# Output of a DFT surrogate for materials that may not exist (not simulated directly)

Within ML-r2SCAN, Mg3Pd2Pt in P-3m1, no. 164 is found to have an interband ε_2 at 2 eV of 9.7.
Ni2Sb in Cmcm, no. 63 was studied in ML-r2SCAN, where its interband ε_2 at 2 eV equals 15.5.
Within ML-r2SCAN, Ca4Ni2Zn in R-3m, no. 166 is found to have an interband ε_2 at 2 eV of 11.7.
Within ML-r2SCAN, Y3Mg4Ga4 in Immm is found to have an interband ε_2 at 2 eV of 25.8.
Within ML-r2SCAN, Sc2CoIn8 in Pbcm, no. 57 is found to have an interband ε_2 at 2 eV of 29.0.
Within ML-r2SCAN, Pd2HgAu6 in C2/m is found to have an interband ε_2 at 2 eV of 12.1.
Within ML-r2SCAN, InZr2S4 in P2/m, no. 10 is found to have an interband ε_2 at 2 eV of 2.90.
Mg2TiAl8Cu in P-62m was studied in ML-r2SCAN, where its interband ε_2 at 2 eV equals 37.3.
Within ML-r2SCAN, ordered Al3In2Te1.5Se0.5 in I4_1/amd, no. 141 is found to have an interband ε_2 at 2 eV of 18.0.
ordered Ba0.5Sr0.5Si2Rh in Cmcm, no. 63 was studied in ML-r2SCAN, where its interband ε_2 at 2 eV equals 11.5.
Within ML-r2SCAN, Mg3Cr4B6Mo2 in Amm2, no. 38 is found to have an interband ε_2 at 2 eV of 23.2.
BaPd4Au8 in I4/mmm, no. 139 was studied in ML-r2SCAN, where its interband ε_2 at 2 eV equals 14.2.